Surrogate-model predictions for real and hypothetical materials (not simulated directly)

Calculations on Au on Ba's site in Ba3RaIn2Au6O16 [P321] with ML-r2SCAN with HSE06 band edges (remark: further charges may be stable) yield a charge-state transition level (0/−) referenced to the VBM of 1.47 eV.

Calculations on the C_O defect in BaGe2O5 [Cmce, No. 64] with ML-r2SCAN with HSE06 band edges (remark: further charges may be stable) yield a charge-state transition level (0/−) referenced to the VBM of 2.67 eV.

With ML-HSE06, we obtain for N on S's site in SrS3 [Aea2] (remark: further charges may be stable) a charge-state transition level (0/−) referenced to the VBM of 1.17 eV.

Calculations on the Fe_Ga defect in Ga2Si2SrTe8 [C2/c, No. 15] with ML-r2SCAN with HSE06 band edges (remark: further charges may be stable) yield a charge-state transition level (0/−) referenced to the VBM of 0.76 eV.